Estimated by a model fitted to DFT

estimated HSE06 hybrid DFT gives Nb incorporated on the Hf sublattice paired with Ti incorporated on the Hf sublattice in monoclinic hafnia (remark: shallow levels aren't counted) a (+2/+1) thermodynamic transition level above the valence band edge of 0.13 eV.